junction between AgSbO3 and Ca0.5Pb0.5Hf0.25Ge0.75O3 on GdScO3(001) / an ML model of a dielectric-dependent hybrid+SOC (remark: this method failed a lab check) / band offset CBM(Ca0.5Pb0.5Hf0.25Ge0.75O3) − CBM(AgSbO3): 2.82 eV